Estimates from a network trained on simulations for real and hypothetical materials (not first-principles results):

Th2CoSi3 (thorium cobalt silicide) in P63mc | ML-r²SCAN (remark: probably metallic, and in good metals electrons carry most of the heat) | κL,min: 0.85 W/m·K
intermetallic PdMg4Ag4 in R-3m | ML-r²SCAN (remark: probably metallic, and in good metals electrons carry most of the heat) | κL,min: 0.669 W/m·K
intermetallic Mg8Pt2Ag in Imm2 | ML-r²SCAN (remark: probably metallic, and in good metals electrons carry most of the heat) | κL,min: 0.666 W/m·K
Y4ScTe5 (yttrium scandium telluride) in I4/mmm | ML-r²SCAN (remark: probably metallic, and in good metals electrons carry most of the heat) | κL,min: 0.497 W/m·K
YZnAsS in R-3m | ML-r²SCAN | κL,min: 0.621 W/m·K
STiV2O6 in R3 | ML-r²SCAN+U | κL,min: 1.61 W/m·K
intermetallic Ca2Co2In in Cmmm | ML-r²SCAN (remark: probably metallic, and in good metals electrons carry most of the heat) | κL,min: 0.667 W/m·K
intermetallic MgGa4Al3 in P4/mmm | ML-r²SCAN (remark: probably metallic, and in good metals electrons carry most of the heat) | κL,min: 0.648 W/m·K
Ba3Ca2Mn13Al4Fe2Ge2 in Cmmm | ML-r²SCAN (remark: probably metallic, and in good metals electrons carry most of the heat) | κL,min: 0.698 W/m·K
intermetallic HfZrTaGa in P4mm | ML-r²SCAN (remark: probably metallic, and in good metals electrons carry most of the heat) | κL,min: 0.638 W/m·K
intermetallic Zn3Nb4In in P4/mmm | ML-r²SCAN (remark: probably metallic, and in good metals electrons carry most of the heat) | κL,min: 0.84 W/m·K
Tl5Te3Mo5Ir2O5 in P4/nmm | ML-r²SCAN (remark: probably metallic, and in good metals electrons carry most of the heat) | κL,min: 0.463 W/m·K
intermetallic Ir2Pd3In in C2/m | ML-r²SCAN (remark: probably metallic, and in good metals electrons carry most of the heat) | κL,min: 0.804 W/m·K
Mg2GeS3 in P-3m1 | ML-r²SCAN+rVV10 | κL,min: 1.16 W/m·K
TiFe2Si2 in I4/mmm | ML-r²SCAN (remark: probably metallic, and in good metals electrons carry most of the heat) | κL,min: 1.42 W/m·K
RbSmTe2 in R-3m | ML-r²SCAN+rVV10 | κL,min: 0.340 W/m·K
Zr3SiO8 in I-42m | ML-r²SCAN | κL,min: 1.60 W/m·K
Sc4As3S in Cmmm | ML-r²SCAN (remark: probably metallic, and in good metals electrons carry most of the heat) | κL,min: 1.06 W/m·K
Ni2MnTi3(PO4)6 in R3 | ML-r²SCAN+U | κL,min: 1.74 W/m·K
intermetallic RhHfPdCu in C2221 | ML-r²SCAN (remark: probably metallic, and in good metals electrons carry most of the heat) | κL,min: 0.88 W/m·K
Ba3In2P4 (barium indium phosphide) in Pnma | ML-r²SCAN+rVV10 | κL,min: 0.506 W/m·K
Sr6Be23Te in Fm-3m | ML-r²SCAN (remark: probably metallic, and in good metals electrons carry most of the heat) | κL,min: 1.33 W/m·K
MgPd4Cu3 in C2/m | ML-r²SCAN (remark: probably metallic, and in good metals electrons carry most of the heat) | κL,min: 0.90 W/m·K
Mg2Rh3Ge (magnesium rhodium germanide) in R-3m | ML-r²SCAN (remark: probably metallic, and in good metals electrons carry most of the heat) | κL,min: 0.98 W/m·K
Zr4AuP2 (zirconium gold phosphide) in I4/mcm | ML-r²SCAN (remark: probably metallic, and in good metals electrons carry most of the heat) | κL,min: 0.90 W/m·K
YFeSi4Pt6 in P-62m | ML-r²SCAN (remark: probably metallic, and in good metals electrons carry most of the heat) | κL,min: 0.825 W/m·K
intermetallic Mg3Ru2In4 in C2/m | ML-r²SCAN (remark: probably metallic, and in good metals electrons carry most of the heat) | κL,min: 0.668 W/m·K
UBi2O6 in P-1 | ML-r²SCAN | κL,min: 0.669 W/m·K
Cu3Mn2Pt3 in Immm | ML-r²SCAN (remark: probably metallic, and in good metals electrons carry most of the heat) | κL,min: 0.88 W/m·K
BaOF3 in C2/m | ML-r²SCAN+U+rVV10 | κL,min: 0.641 W/m·K
Mo2P2O7 in C2/m | ML-r²SCAN+U | κL,min: 1.48 W/m·K
MgY2ZrO6 in R3 | ML-r²SCAN | κL,min: 1.46 W/m·K